Estimates for ideal, clean interfaces

## TiO(20-1)/NbSi<sub>2</sub>(10-10) stack
ML-estimated r2SCAN+rVV10 results
work of separation (WoS): 2.4 J/m²

## V<sub>2</sub>AlC(0001)/Si<sub>2</sub>N<sub>2</sub>O(100) stack
ML-estimated r2SCAN+rVV10 results
remark: this method failed a lab check: work of separation
work of separation (WoS): 3.9 J/m²

## TaS<sub>2</sub>(0001)/CuBS<sub>2</sub>(101) stack
ML-estimated r2SCAN+rVV10 results
remark: this method failed a lab check: work of separation
work of separation (WoS): 0.7 J/m²

## NaHF<sub>2</sub>(01-12)/trigonal SiO<sub>2</sub>(10-11) stack
ML-estimated r2SCAN+rVV10 results
work of separation (WoS): 1.5 J/m²

## Ag<sub>2</sub>GeS<sub>3</sub>(010)/ZnO(0001)B stack
ML-estimated r2SCAN+rVV10 results
work of separation (WoS): 1.1 J/m²

## Immm Ti3B4(001) on I41/amd Zr9S2(001)
ML-estimated r2SCAN+rVV10 results
work of separation (WoS): 3.4 J/m²

## Sr(001)/antifluorite-type Li<sub>2</sub>O(111) interface
ML-estimated r2SCAN+rVV10 results
remark: this method failed a lab check: a work of adhesion's change between two substrates
interfacial cleavage energy: 0.3 J/m²

## Fe(100)/Nb<sub>2</sub>AlC(10-10) stack
ML-estimated r2SCAN+rVV10 results
work of separation (WoS): 2.8 J/m²